MgEr on H-terminated diamond(001)
functional: ML-r2SCAN with HSE06 band edges
remark: this method failed a lab check; 4f levels left out
electron barrier: 4.47 eV